Predictions of a model fitted to DFT for real and hypothetical materials (not first-principles results):

NiC5H5O4NS·3H2O in P21, (101) surface
functional: ML-r2SCAN+rVV10
ionization potential: 5.9 eV

BaAl2O4(2 1 1) surface in Fd-3m
functional: ML-r2SCAN+rVV10
ionization potential: 4.4 eV

La2Cu2O5(2 1 1) surface in P4_2/m
functional: ML-r2SCAN
ionization potential: 4.5 eV

Cu2GaBTe4 in I-4, (110) surface
functional: ML-r2SCAN+rVV10
ionization potential: 5.0 eV

Pd2ThO4(1 0 0) surface in I4_1/a
functional: ML-r2SCAN
ionization potential: 4.9 eV

ZnAlPS(0 1 0) surface in Pmn2_1
functional: ML-r2SCAN
ionization potential: 5.7 eV

CdSiAs2 in P41212, (100) surface
functional: ML-r2SCAN
ionization potential: 5.2 eV

Mg3WN4(0 1 0) surface in Pmn2_1
functional: ML-LDA
ionization potential: 5.1 eV

In5ScN6(1 3 1) surface in C2/m
functional: ML-r2SCAN
ionization potential: 4.5 eV

Mg6TeO12(0001) surface in R-3
functional: ML-r2SCAN
ionization potential: 7.0 eV

MnAl4Te7(0 0 1) surface in P2_1
functional: ML-r2SCAN
ionization potential: 5.5 eV

BaCdO2 in Pnma, (100) surface
functional: ML-r2SCAN
ionization potential: 4.4 eV

BaIn2Te4 in Cccm, (010) surface
functional: ML-r2SCAN+rVV10
ionization potential: 4.2 eV

AlH13C14Cl2O6(0 0 1) surface in P-1
functional: ML-r2SCAN+rVV10
ionization potential: 5.8 eV

Cs3Tb2Br9(01-12) surface in R-3c
functional: ML-r2SCAN+rVV10
remark: 4f levels left out
ionization potential: 7.0 eV

HfPtClF8(0 0 1) surface in I-4
functional: ML-r2SCAN+rVV10
ionization potential: 8.8 eV

CH6MnN10(1 0 -1) surface in P2_1/c
functional: ML-r2SCAN
ionization potential: 5.0 eV

La4Bi2Pb6O21(11-23) surface in R3
functional: ML-r2SCAN
ionization potential: 5.8 eV

ZrOBrF(1 1 0) surface in Cmcm
functional: ML-r2SCAN+rVV10
ionization potential: 7.6 eV

Ge7CF32 in I-43m, (100) surface
functional: ML-r2SCAN+rVV10
ionization potential: 10.3 eV

LuTaO4(1 0 0) surface in C2/c
functional: ML-r2SCAN
ionization potential: 7.5 eV

Mg3SSe2(0 1 0) surface in Cc
functional: ML-r2SCAN
ionization potential: 6.5 eV

Sr(IH)2·H2I(0 1 0) surface in Pmc2_1
functional: ML-r2SCAN+rVV10
ionization potential: 6.4 eV

ZnAl4As4S(11-20) surface in R3m
functional: ML-r2SCAN+rVV10
ionization potential: 5.6 eV